Output of a DFT surrogate (not simulated directly):

We ran ML-r2SCAN+rVV10 on the hafnium telluride Hf2Te3 (C2/m, No. 12) and found that its v_F,rms is 3.88 ×10⁵ m/s. We ran ML-r2SCAN on intermetallic Sr4AgMg5 (P4/mmm, No. 123) and found that its plasma frequency along the direction where it is lowest is 4.13 eV. When the rubidium sodium beryllium oxide RbNaBe2O3 (P42/mnm, No. 136) is calculated with ML-r2SCAN shifted to the HSE06 gap, the threshold energy for direct absorption of 10 per micrometer is 6.71 eV. When Mg5Fe5Co12Ni18 (C2) is calculated with ML-r2SCAN, the α_s (opaque sample) is 32.8 %. We ran ML-r2SCAN on AuClLi2O4Y2 (R-3m, No. 166) and found that its net spin moment is 0.000 μB/atom. We ran ML-r2SCAN on Au4CaRh6Sm14Zn6 (P-6m2, No. 187) and found that its dielectric loss factor ε″ at 633 nm wavelength is 17.0. When intermetallic CaZn11Rh2Au12 (I212121, No. 24) is calculated with ML-r2SCAN, the σ_abs/V for a small spherical nanoparticle in water at λ = 400–700 nm is 18.1 μm²/μm³. We ran ML-HSE06 on the calcium zinc oxide CaZn26O27 (F-43m, No. 216) and found that its predicted energy gap including spin-orbit interaction is 2.49 eV. When the strontium magnesium oxide Sr6Mg2O (Fm-3m, No. 225) is calculated with ML-r2SCAN+rVV10, the net spin moment is 0.025 μB/atom. We ran ML-r2SCAN with spin–orbit coupling on Ga2Se2Te2Zn (C2, No. 5) and found that its spin splitting Δ_CB is 1.2 meV. When Pt5TlSn (P4/mmm) is calculated with ML-r2SCAN, the interband contribution to ε_2 at 2 eV is 27.8. We ran ML-r2SCAN+rVV10 shifted to the HSE06 gap on Cs2Dy5MgS11Tl (Cmcm, No. 63) and found that its α_dir(589 nm) is 0.1 per μm. We ran ML-r2SCAN on intermetallic La3Ir2Tc (Amm2, No. 38) and found that its D(E_F) is 0.642 per eV per atom. We ran ML-r2SCAN on ordered K0.5Li0.5F (I4/mcm, No. 140) and found that its basal-plane hole effective mass is 5.0 mₑ. We ran ML-r2SCAN with HSE06's shift on a-Si–Zn–Al–O (17.5 at.% Si, 16.3 at.% Zn, 6 at.% Al and 60.2 at.% O) (remark: a learned potential made the glass; this method failed a lab check) and found that its index of refraction at 633 nm is 1.651. We ran ML-r2SCAN on intermetallic NiZn3 (I4/mmm, No. 139) and found that its reflectance at 650 nm is 50.7 %. We ran ML-r2SCAN on Ag3Mn14Ni24Pd21Sb2 (R3, No. 146) and found that its plasmonic figure of merit −ε′/ε″ at 633 nm is 0.22. When Ag2HfK2S2Se2 (C2, No. 5) is calculated with ML-r2SCAN with spin–orbit coupling, the hole-band spin splitting is 10.51 meV. When the scandium zirconium chromium oxide Sc2ZrCrO8 (Cmmm, No. 65) is calculated with ML-r2SCAN, the CB1–CB2 separation is 0.51 eV. When BaCa2Ge2MgO8 (P-3m1, No. 164) is calculated with ML-r2SCAN shifted to the HSE06 gap, the n (E ∥ c, λ = 589 nm) is 1.84. We ran ML-r2SCAN on a neutral Y vacancy in CaLa2Y (R-3m) (Y-rich) and found that its unrelaxed defect formation energy is 1.66 eV. We ran ML-r2SCAN+rVV10 on Ba3Bi6P8Pt9 (Pmmn, No. 59) and found that its interband contribution to ε_2 at 1.25 eV is 19.2. We ran ML-r2SCAN with spin–orbit coupling on the rubidium cadmium zinc phosphide RbCd2Zn2P3 (R-3m, No. 166) and found that its spin-splitting coefficient α for conduction electrons is 0.0000 eV Å. When Ba2Mn3O18Se6 (P21/c, No. 14) (at 300 kelvin) is calculated with ML-r2SCAN, the median v_g of heat-carrying phonons is 2.09 km s⁻¹.